A fitted model's guesses for materials that may not exist (not calculations).

At the ML-r²SCAN level, Ba$_{5}$In in C2/m, No. 12 shows a modulus of rigidity of 7.0 GPa.

According to ML-r²SCAN, HfZr$_{2}$Sc$_{3}$C$_{3}$ in P$\bar{6}$m2, No. 187 has an electron-phonon resistivity at 300 K of 59 μΩ-cm.

According to ML-r²SCAN, the (10$\bar{1}$0) surface plane of Ba$_{2}$Au$_{7}$Al$_{12}$ in P$\bar{6}$, No. 174 has a surface energy γ of 0.94 J m-2.

At the ML model of a dielectric-dependent hybrid+SOC level, LaSc$_{0.75}$Y$_{0.25}$O$_{3}$/K$_{0.5}$Na$_{0.5}$Ta$_{0.25}$Nb$_{0.75}$O$_{3}$, coherently strained to (001)-oriented SrTiO$_{3}$ (remark: this method failed a lab check) shows a conduction band offset of K$_{0.5}$Na$_{0.5}$Ta$_{0.25}$Nb$_{0.75}$O$_{3}$ with respect to LaSc$_{0.75}$Y$_{0.25}$O$_{3}$ of -3.29 eV.

At the ML-r²SCAN level, the (001) surface of LaTiF7 in P21 (from the bulk band edges) shows an ionization energy of 10.72 eV.

At the ML-HSE06+SOC level, InP/AlAs$_{0.75}$Sb$_{0.25}$, coherently strained to (001)-oriented InP (remark: this method failed a lab check) shows a valence band offset of InP with respect to AlAs$_{0.75}$Sb$_{0.25}$ of -0.31 eV.

According to ML-r2SCAN+rVV10, a Cmcm TiSi$_{2}$(010)/Cmm2 V$_{2}$MoO$_{8}$(010) junction (remark: this method failed a lab check) has a work of separation of 3.22 J m-2.

At the ML-r²SCAN level, the (001) surface plane of Dy$_{2}$GaSi in P2$_{1}$/m, No. 11 shows a DFT-r2SCAN NH$_{3}$ adsorption energy of -0.89 eV.

At the ML-r2SCAN+rVV10 with HSE06 band edges level, the point defect $\mathrm{V_{Sb}}$ in Sb$_{2}$Te$_{2}$S in R$\bar{3}$m, No. 166 (in the growth regime where the defect forms most readily) (remark: further charges may be stable) shows a formation energy (E$_{F}$ = E$_{g}$/2) of 0.13 eV.

According to ML-r2SCAN with HSE06 band edges, a NbPd$_{3}$/Si(111) Schottky contact (remark: this method failed a lab check) has an electron Schottky barrier of 0.60 eV.

According to ML-HSE06+SOC, In$_{0.8125}$Ga$_{0.1875}$As$_{0.8125}$Sb$_{0.1875}$/Al$_{0.875}$Ga$_{0.125}$Sb, coherently strained to (110)-oriented GaSb (remark: this method failed a lab check) has a conduction band offset of Al$_{0.875}$Ga$_{0.125}$Sb with respect to In$_{0.8125}$Ga$_{0.1875}$As$_{0.8125}$Sb$_{0.1875}$ of 1.36 eV.

At the ML-r²SCAN level, rubidium hexafluorohafnate in P$\bar{3}$m1, No. 164 shows a K$_{0}$ of 27.9 GPa.

At the ML-r2SCAN+rVV10 level, amorphous Zn57S22W21 oxide (remark: a learned potential made the glass) shows a Young modulus of 52.7 GPa.

According to ML-r²SCAN, the (100) surface plane of pyrochlore Cu$_{2}$Hg$_{2}$SF$_{6}$ has a surface energy γ of 0.32 J m-2.

According to ML-r²SCAN, amorphous Sn51Al43In6 oxide (remark: a learned potential made the glass) has a DC dielectric constant of 12.5.

According to ML-r2SCAN+rVV10, amorphous (In$_{2}$O$_{3}$)$_{0.527}$(SiO$_{2}$)$_{0.366}$(WO$_{3}$)$_{0.107}$ (remark: a learned potential made the glass) has a Young modulus of 91 GPa.

According to ML-r2SCAN+rVV10 with HSE06 band edges, a Pm$\bar{3}$m MgPd(100)/P4$_{2}$/nmc ZrO$_{2}$(101) Schottky contact, lattice match 2 (remark: this method failed a lab check) has an electron Schottky barrier of 1.29 eV.

At the ML model of a dielectric-dependent hybrid+SOC level, AgTa$_{0.25}$Nb$_{0.75}$O$_{3}$/SrSnO$_{3}$, coherently strained to (001)-oriented SrSnO$_{3}$ (remark: this method failed a lab check) shows a conduction band offset of SrSnO$_{3}$ with respect to AgTa$_{0.25}$Nb$_{0.75}$O$_{3}$ of 0.59 eV.

According to ML-r2SCAN with HSE06 band edges, N on O's site in LiSrPbReO6 in R3 (in the growth that favours it most) (remark: further charges may be stable) has a formation energy (E$_{F}$ = E$_{g}$/2) of 2.69 eV.

At the ML-r²SCAN level, the (021) surface plane of MgZnAs$_{4}$ in Cm, No. 8 shows an adsorption energy E$_{ads}$ of O at the r2SCAN level of -0.19 eV.

According to ML-r2SCAN+rVV10, Cl6LiRb2Sb in Fm-3m, No. 225 has an effective mass (holes) of 1.48 m_e.

At the ML-r²SCAN level, a single oxygen impurity atom in iridium in Fm$\bar{3}$m, No. 225 shows a dissolution energy from the elemental solute of 1.88 eV.

At the ML-r2SCAN+rVV10 level, the (114) surface plane of AgIn$_{3}$P$_{2}$Se$_{2}$ in P$\bar{4}$m2, No. 115 (from the bulk band edges) shows an ionization energy of 5.31 eV.

At the ML-HSE level, K$_{2}$NaPtCl$_{6}$ in I4/m, No. 87 shows an estimated band gap E$_{g}$ of 1.61 eV.